Task: estimate the ML-r2SCAN meta-GGA result for VRh/In2AsP(110).
Answer: interface energy E_int 0.26 J/m2

Q: What does ML-r2SCAN meta-GGA give for MgCu2/Si(100), with segregated C?
A: The interface energy E_int is 0.90 J/m2.

Q: What does ML-r2SCAN meta-GGA give for TaC/InGaAs2(001)?
A: The interface energy E_int is 1.28 J/m2.

Task: estimate the ML-r2SCAN meta-GGA result for ErS/α-Ga2O3(0001).
Answer: interface energy E_int -3.49 J/m2

Task: estimate the ML-r2SCAN meta-GGA result for TiCu/GaN(000-1).
Answer: interface energy E_int -0.44 J/m2

Task: estimate the ML-r2SCAN meta-GGA result for NbO/O-terminated diamond(111).
Answer: interface energy E_int -6.74 J/m2

Task: estimate the ML-r2SCAN meta-GGA result for GdSi/ZnS(110).
Answer: interface energy E_int -1.20 J/m2

Task: estimate the ML-r2SCAN meta-GGA result for ZrB2/Ge(100).
Answer: interface energy E_int 1.84 J/m2